Approximate values: calculated results with some random noise added.

With exchange and correlation described by approximate HSE, the transition level below conduction band (-1/-2) for the B-B pair (BSi–BSi) in beta-trisilicon tetranitride is about 3.8 eV.
This section concerns C incorporated on the N sublattice (CN) in disilicon dinitride oxide (Cmc21), whose transition level below conduction band (0/-1) in approximate HSE is 3.8 eV.
For the transition level below conduction band (0/-1) of the vacancy-H pair (V_Zn–H_i) in zinc-blende ZnTe, approximate HSE yields about 1.9 eV.
Evaluating the transition level below conduction band (0/-1) for the C-Hf pair (CO–HfIn) in bixbyite diindium trioxide (Ia-3) (remark: at or just beyond a band edge in HSE06) with approximate PBE0 gives 0.21 eV.
The transition level below conduction band (-2/-3) obtained with approximate HSE for the Al-Si pair (AlZr–SiHf) in hafnium zirconate (Pc, long-range-ordered alloy) (remark: some electrons of Al_Zr–Si_Hf(-2) may be the host's own; some electrons of Al_Zr–Si_Hf(-3) may be the host's own) is about 0.09 eV.
For the transition level below conduction band (0/-1) for the Be-Fe pair (BeGa–FeGa) in β-gallium sesquioxide, the approximate HSE value is about 3.11 eV.
Modelling the vacancy-H pair (V_Al–H_i) in rhombohedral lanthanum aluminium oxide (remark: at or just beyond a band edge in HSE06) with approximate PBE0, one finds that the transition level below conduction band (-2/-4) is 0.55 eV.
